ML estimates for materials that may not exist (not first-principles results):

* BiPSe2S (space group #2): ML-r2SCAN+D4 bulk modulus 19.4 GPa
* SrRu2Sb2 (space group I4/mmm): ML-r2SCAN+rVV10 bulk modulus 85 GPa